Estimated by a model fitted to DFT

1. hexagonal Co(0001) with a tetragonal MnAl(001) overlayer: estimated r²SCAN+rVV10 work of separation 4.41 J/m²
2. Pm-3m Ni3Si(100) on P42/mnm CoF2(100): estimated r²SCAN+rVV10 (remark: this method failed a lab check: work of separation) work of separation 1.21 J/m²
3. rhombohedral SrZrN2(10-14) with a cubic Nb3Ge(110) overlayer: estimated r²SCAN+rVV10 (remark: this method failed a lab check: work of separation) work of separation 2.07 J/m²
4. Ga(010) on IrO2(100) (rutile structure): estimated r²SCAN+rVV10 (remark: this method has passed no lab check, and failed one on pairs that react) work of separation 3.31 J/m²
5. trigonal BeF2(10-10) with a cubic CoGa(110) overlayer: estimated r²SCAN+rVV10 (remark: this method failed a lab check: work of separation) work of separation 0.41 J/m²
6. rhombohedral AgInO2(01-12) with an AlB2-type YSi2(10-10) overlayer: estimated r²SCAN+rVV10 (remark: this method failed a lab check: work of separation) work of separation 1.61 J/m²
7. Pm-3m Ti3AlC(111) on Fm-3m ThGe(100): estimated r²SCAN+rVV10 work of separation 2.76 J/m²
8. Ce(001) on ZrO2(−111) (baddeleyite structure): estimated r²SCAN+rVV10 (remark: this method failed a lab check: a work of adhesion's change between two substrates) work of separation 1.72 J/m²
9. orthorhombic Zr3AlN(001) with a B2 HoMg(110) overlayer: estimated r²SCAN+rVV10 work of separation 2.43 J/m²
10. cubic MgPd(111) with a WC-type MoP(10-10) overlayer: estimated r²SCAN+rVV10 work of separation 2.78 J/m²
11. monoclinic Ni3Sn4(001) with a B2 ErMg(100) overlayer: estimated r²SCAN+rVV10 work of separation 2.78 J/m²
12. hexagonal AlB2(10-12) with a TaN(10-10) (P-6m2) overlayer: estimated r²SCAN+rVV10 work of separation 2.97 J/m²
13. hexagonal TaSi2(10-10) with a hexagonal Tc(0001) overlayer: estimated r²SCAN+rVV10 work of separation 4.4 J/m²
14. rhombohedral AlF3(10-11) with a fcc Co(110) overlayer: estimated r²SCAN+rVV10 (remark: this method failed a lab check: work of separation) work of separation 0.66 J/m²
15. Pnma MoGe2(001) on P6/mmm SrPd5(10-10): estimated r²SCAN+rVV10 work of separation 3.67 J/m²
16. I-42m Cu2ZnGeSe4(001) on P-421m BaTe3(001): estimated r²SCAN+rVV10 work of separation 0.38 J/m²
17. tetragonal ZnGeP2(100) with a Ruddlesden-Popper Ca3Ti2O7(100) overlayer: estimated r²SCAN+rVV10 work of separation 1.09 J/m²
18. wolframite-type NiWO4(120) with a CsCl-type NdCd(100) overlayer: estimated r²SCAN+rVV10 (remark: this method failed a lab check: work of separation) work of separation 3.27 J/m²
19. cubic antiperovskite K3AuO(110) with a cubic ErNiSb(110) overlayer: estimated r²SCAN+rVV10 work of separation 0.82 J/m²
20. Pu2C3-type Y2C3(100) with a WC-type ZrTe(10-10) overlayer: estimated r²SCAN+rVV10 work of separation 1.28 J/m²
21. L10 NbIr(110) with a L21 Co2FeAl(100) overlayer: estimated r²SCAN+rVV10 work of separation 6.13 J/m²
22. 4H SiC(11-20) with a hexagonal BaAg5(11-21) overlayer: estimated r²SCAN+rVV10 (remark: this method failed a lab check: work of separation) work of separation 1.81 J/m²
23. fluorite ThO2(110) with an orthorhombic SiSe2(010) overlayer: estimated r²SCAN+rVV10 work of separation 0.43 J/m²
24. orthorhombic BaMgF4(010) with a tetragonal TiAl(110) overlayer: estimated r²SCAN+rVV10 (remark: this method failed a lab check: work of separation) work of separation 0.66 J/m²